Q: What does ML-r²SCAN give for tetragonal LaThAu$_2$AlSn (P$\bar{4}$m2)?
A: The elastic shear modulus is 35.1 GPa.